These calculated values have been blurred a little, so none is exact

formula  case  method  transition level above valence band (+2/+1) [eV]
monoclinic ZrO2  Ti on Zr's site next to a vacancy of O  approximate HSE06  3.12